Surrogate-model predictions

[ML-r2SCAN+U] NaCeCrO4 (Pnn2): electron effective mass = 26.8 m_e
[ML-r2SCAN+rVV10] triclinic C8H5N4KO4 (P-1, No. 2): electron effective mass = 8.4 m_e
[ML-r2SCAN+U] triclinic Ca2Mn2O7 (P-1, No. 2): electron effective mass = 8.1 m_e
[ML-r2SCAN+U] cubic Li6NbF8 (Fm-3m, No. 225): electron effective mass = 8.6 m_e
[ML-DFT-r2SCAN] rhombohedral NaYMgTeSe2 (R3m, No. 160): electron effective mass = 0.60 m_e
[ML-r2SCAN+rVV10] triclinic K2RbSm3Se6 (P-1, No. 2): electron effective mass = 0.62 m_e
[ML-DFT-r2SCAN] trigonal MgGaGeH (P3m1, No. 156): electron effective mass = 0.202 m_e
[ML-HSE06 with spin-orbit coupling where it matters, over all directions] monoclinic La2In2Ge2Pb5S11 (C2, No. 5), carriers: electrons: electron effective mass = 0.39 m_e
[ML-DFT-r2SCAN] orthorhombic La2SiP2O2 (Ibam, No. 72): electron effective mass = 0.46 m_e
[ML-r2SCAN+rVV10] BaSb2O4 (C2/m): electron effective mass = 0.99 m_e
[ML-DFT-r2SCAN] orthorhombic ordered Ba1.5Ca0.5Si (Ibam, No. 72): electron effective mass = 0.271 m_e
[ML-r2SCAN+rVV10] monoclinic Se13H14BF3O (Pm, No. 6): electron effective mass = 1.38 m_e